Surrogate-model predictions

compound & space group & case & method & result \\
\hline
monoclinic ZrO2 & P21/c, no. 14 & Mn-Nb pair (Mn_Zr–Nb_Zr) & ML-predicted HSE & binding energy of the complex ((Mn_Zr–Nb_Zr)⁺ from Mn_Zr⁰ + Nb_Zr⁺, > 0 is attractive) 0.08 eV \\
4H-SiC & - & migration of the Cu interstitial, doubly positive & surrogate r²SCAN & migration barrier 1.66 eV \\
monoclinic HfO2 & P21/c, no. 14 & Mg-Mo pair (Mg_Hf–Mo_Hf) & ML-estimated HSE & binding energy of the complex (neutral pair from neutral constituents, > 0 is attractive) 4.34 eV \\
zinc-blende GaAs & F-43m, no. 216 & Mg-Fe pair (Mg_Ga–Fe_i) & ML-estimated HSE & binding energy of the complex (neutral pair from neutral constituents, > 0 is attractive) 1.27 eV \\
β-Si3N4 & P63/m & B on Si's site next to Nb on Si's site & ML-predicted HSE & binding energy of the complex ((B_Si–Nb_Si)²⁻ from B_Si⁻ + Nb_Si⁻, > 0 is attractive) -0.15 eV \\
beta-Ga2O3 & C2/m & Ag on Ga's site next to interstitial Cu & ML-HSE & binding energy of the complex ((Ag_Ga–Cu_i)⁰ from Ag_Ga²⁻ + Cu_i²⁺, > 0 is attractive) 2.23 eV \\